ML estimates for possibly hypothetical materials

| Compound | Space group | Case | Functional | Remark | Result |
|---|---|---|---|---|---|
| SrBeZn14Te2S14 | R3 | zinc interstitial (Zn_i), under the most favorable growth conditions for the defect | ML-r²SCAN with HSE06 band edges | further charges may be stable | defect formation energy of the +2 charge state for EF at the valence band edge -0.83 eV |
| CaScTe12Pd5Rh3 | R3m | - | ML-r²SCAN+rVV10 | - | reflectance R(λ_dip) 44.1 % |
| ZnAlP2N5 | Cm | manganese on the phosphorus site (Mn_P) | ML-r²SCAN, against HSE06's band edges | - | deepest defect energy level (above the VBM or below the CBM, whichever is closer) 1.99 eV |
| Pd2PtGe4 | Amm2 | - | ML-r2SCAN | - | spectral width of the hyperbolic regime 0.000 eV |
| alpha-lanthanum metaborate | - | (10-1) facet, from the bulk band edges | ML-r2SCAN | - | electron affinity 1.32 eV |
| Ba2RhNbSn4 | Amm2 | - | ML-r2SCAN | - | imaginary part of the interband dielectric function at 5 eV 8.14 |
| Zr2Ta5ZnSi2 | P4/mbm | - | ML-r2SCAN | - | reflectance at 450 nm 50.0 % |
| Na4MnGa12 | Im-3m | - | ML-r2SCAN | - | ħω of the lowest plasmon 13.0 eV |
| beta-NaFeO2-type cadmium germanium nitride | - | 300 K | ML-r2SCAN | - | lattice thermal conductivity (kL) 23.8 W/m-K |
| KTlBr2 | P4/mmm | - | ML-r²SCAN+rVV10 shifted to the HSE06 gap | - | long-wavelength index of refraction 1.96 |
| InSbI6 | C2 | - | ML-r²SCAN+rVV10 shifted to the HSE06 gap | - | predicted blueshift of the absorption onset from the bandgap 0.233 eV |
| HgAs2S4 | P1 | - | ML-HSE06 | - | RI 2.66 |